ML estimates for possibly hypothetical materials (not simulated directly):

monoclinic Y6NiSe3S2 (C2/m) by ML-r2SCAN (remark: without LO-TO splitting) => highest optical phonon frequency at Γ 265 cm⁻¹
SrBi2O4 (R-3m) by ML-r2SCAN+U (remark: without LO-TO splitting) => highest optical phonon frequency at Γ 666 cm⁻¹
monoclinic CaSn2O5 (C2/c) by ML-r2SCAN+U (remark: without LO-TO splitting) => highest optical phonon frequency at Γ 750 cm⁻¹
Cs5Mo2Nb3O10F10 (I4/m) by ML-r2SCAN (remark: without LO-TO splitting) => highest optical phonon frequency at Γ 926 cm⁻¹
orthorhombic BaAl4Te7 (Pmn2_1) by ML-r2SCAN (remark: without LO-TO splitting) => highest optical phonon frequency at Γ 372 cm⁻¹
tetragonal HgZnSi2As4 (I-4) by ML-r2SCAN (remark: without LO-TO splitting) => highest optical phonon frequency at Γ 392 cm⁻¹
tetragonal Al2Ge15TeSe35 (I4_1/acd) by ML-r2SCAN+rVV10 (remark: without LO-TO splitting) => highest optical phonon frequency at Γ 356 cm⁻¹
tetragonal Mg6Zn4Ag10O15 (I4_1/amd) by ML-r2SCAN (remark: without LO-TO splitting) => highest optical phonon frequency at Γ 638 cm⁻¹
tetragonal Ba2HfSe4 (I4/mmm) by ML-r2SCAN+rVV10 (remark: without LO-TO splitting) => highest optical phonon frequency at Γ 228 cm⁻¹
Li2SrHfO4 (C2/c) by ML-r2SCAN (remark: without LO-TO splitting) => highest optical phonon frequency at Γ 717 cm⁻¹
trigonal TlCo(NbO4)2 (P-3) by ML-r2SCAN (remark: without LO-TO splitting) => highest optical phonon frequency at Γ 897 cm⁻¹
Al3Ga3Sn2O (P-6) by ML-r2SCAN (remark: without LO-TO splitting) => highest optical phonon frequency at Γ 467 cm⁻¹
monoclinic Ba4Nb4GaPtO13 (P2_1/c) by ML-r2SCAN+U (remark: without LO-TO splitting) => highest optical phonon frequency at Γ 777 cm⁻¹
Sc3SiTe2 (P-3m1) by ML-r2SCAN+rVV10 (remark: without LO-TO splitting) => highest optical phonon frequency at Γ 332 cm⁻¹
CsUPuO6 (Imma) by ML-PBEsol+U (remark: without LO-TO splitting) => highest optical phonon frequency at Γ 777 cm⁻¹
LiSr3IrO6 (C2/c) by ML-r2SCANh (remark: without LO-TO splitting) => highest optical phonon frequency at Γ 696 cm⁻¹